Estimates for ideal, clean interfaces

monoclinic ZrO2(11-1) covered by orthorhombic LaRh(111) by ML-r2SCAN+rVV10 (remark: this method failed a lab check: work of separation) -> W_sep 1.29 J m⁻²